Surrogate-model predictions

Formula, Symmetry, Case, Functional, Remark, Result
HfZrO4, Pc, "nearest-neighbor pair of interstitial Cr and substitutional C on the O sublattice, an ordered alloy", surrogate HSE06, -, binding energy (positive if they attract) (C_O(+4) + Cr_i(+2) → C_O–Cr_i(+6)) -0.36 eV
c-silicon, -, S on a lattice site next to interstitial vanadium, ML-estimated HSE06, -, "binding energy (Fermi energy at the valence band edge, energy cost of separating the pair) -0.23 eV"
corundum (Al2O3), -, complex of magnesium at an aluminum site and magnesium at an aluminum site, estimated HSE06, shallow levels aren't counted, -1/-2 thermodynamic level (from VBM) 1.44 eV
wurtzite GaN, -, Be_i-F_i pair, ML-predicted HSE06, -, binding energy (positive if they attract) (Be_i(+2) + F_i(-1) → Be_i–F_i(+1)) 1.62 eV
zinc-blende InP, -, Li_In-Si_In complex, ML-HSE06, -, binding energy (positive if they attract) (Li_In(-2) + Si_In(+1) → Li_In–Si_In(-1)) 0.62 eV
Si2N2O, -, "diffusing Zr interstitials in charge state 0, orthorhombic", estimated r2SCAN, -, rate-limiting migration barrier 0.99 eV
wurtzite AlN, P63mc, Mn on Al's site next to Sc on Al's site, estimated HSE06, -, binding energy for Mn_Al(0) + Sc_Al(0) → Mn_Al–Sc_Al(0) 0.12 eV
monoclinic ZrO2, -, 1NN complex of a single Si atom replacing O with the Sr-on-Zr substitution, estimated HSE06, shallow levels aren't counted, -3/-4 transition level relative to the CBM (downward) 1.12 eV
rock-salt MgO, -, Li on Mg's site next to interstitial N, ML-HSE06, shallow levels aren't counted, "-1/-2 level, VBM-referenced 3.79 eV"
fluorite CaF2, -, Y on Ca's site next to interstitial H, ML-predicted HSE06, shallow levels aren't counted, transition level above valence band (+2/0) 5.33 eV
BN, F-43m, vacant N site next to substitutional K on the B site, ML-predicted HSE06, shallow levels aren't counted, transition level above valence band (+1/0) 1.82 eV
Ga2O3, C2/m, "P on O moving with a neighbouring V_O in the -1 charge state, β-phase", ML-HSE06, -, energy barrier for diffusion (excluding formation) 3.94 eV
Si3N4, P63/m, "P(i) in charge state +3, β-phase", ML-predicted r2SCAN, -, rate-limiting migration barrier 0.63 eV
polar orthorhombic HfO2, Pca21, B on Hf's site next to a vacancy of O, ML-estimated HSE06, -, binding energy at E_F = the conduction band's bottom 0.57 eV
bulk 2H-MoS2, -, As_Mo-V_Mo complex, ML-HSE06, shallow levels aren't counted, ε(0/-1) − E_V 0.27 eV
germanium, -, Sb-on-Ge substitution and the Li interstitial side by side, ML-estimated HSE06, -, binding energy (positive if they attract) (Sb_Ge(+1) + Li_i(+1) → Sb_Ge–Li_i(+2)) -0.3 eV